# Learned estimates of DFT results for materials that may not exist (not first-principles results)

[ML-DFT-r2SCAN] CoTi4N2 [Cmcm], (0 1 2) face: work function = 3.73 eV
[ML-DFT-r2SCAN] Sr6Bi2PS [P21/c], neutral S vacancy, S-rich: defect formation energy = 5.00 eV
[ML-r2SCAN+rVV10] Bi7Sc2Y2Te13 [P4/mmm]: bulk modulus = 45.1 GPa
[ML-DFT-r2SCAN] Ta12Ag13N11 [P-3m1], (10-14) face: surface energy = 1.44 J/m²
[ML-DFT-r2SCAN] MoTiSi [Pnma], (1 1 0) face: work function = 4.12 eV
[ML-DFT-r2SCAN] sodium hexafluorophosphate [Fm-3m]: electronic permittivity by r2SCAN = 1.86
[ML-DFT-r2SCAN] CrDyO4F [P21/c], 300 K: isotopically pure lattice thermal conductivity = 2.22 W/(m K)
[ML-r2SCAN+rVV10] Nb (110)/1L α-In2Se3 (octahedral In down): unrelaxed work of separation = 5.91 J/m²
[ML-r2SCAN+rVV10] glassy Ag23Si22Se55 (remark: a learned potential made the glass): formation energy = -0.26 eV/atom
[ML-r2SCAN with HSE06 band edges] PtGa2 in contact with Si (100) (remark: this method failed a lab check): electron barrier = 0.72 eV
[ML-DFT-PBEsol] Ni4Zn3Ag [Im-3m]: resistivity at 300 K = 4.53 μΩ cm
[ML-r2SCAN+U+rVV10] OsRb2Cl6 [I4/mmm]: mean electron mass = 8.9 electron masses
[ML-DFT-r2SCAN] amorphous SiO2/HfO2 with an oxide layer of 75% Sr and 25% W (remark: a learned potential made the glass; this method failed a lab check; the HfO2 is largely crystalline): threshold shift = -0.915 V
[ML-r2SCAN+D3] amorphous Si18As3Se60Ge19 (remark: a learned potential made the glass): predicted gap without tail states = 1.89 eV
[ML-r2SCAN with HSE06 band edges] Cs2Si2BiTe6 [R-3], Te_i center (remark: further charges may be stable): transition level above valence band (+1/0) = 0.42 eV
[ML-DFT-r2SCAN] Al2Cu4NiO11 [P1]: hole mass = 5.7 m_e
[ML-DFT-r2SCAN] glassy Si0.45Al0.42Y0.09B0.04O1.191N0.356 (remark: a learned potential made the glass): static dielectric constant = 8.0
[ML-DFT-HSE06] GeSe2O6 [P21/c], V_O center (remark: further charges may be stable): transition level above valence band (+1/0) = 2.44 eV
[ML-DFT-r2SCAN] Nb8Sn7MgO28 [C2], neutral V_O center, O-rich conditions: defect formation energy = 4.77 eV
[ML-DFT-r2SCAN] Sr9Ta13Ga3O39 [P-42m]: energy of formation = -3.00 eV per atom
[ML-DFT-HSE06] glassy Ge35Se29S36 (remark: a learned potential made the glass): predicted gap without tail states = 2.47 eV
[ML-r2SCAN+rVV10 with HSE06 band edges] R-3 ScCl3(0001) on Fd-3m CoAl2O4(111): valence offset (film less substrate) = -2.52 eV
[ML-DFT-r2SCAN] niobium metal, P in dilute solid solution: heat of solution from its element = -1.41 eV
[ML-r2SCAN+rVV10 with HSE06 band edges] TiSe2/1L GaS (remark: this method failed a lab check): electron barrier = 1.86 eV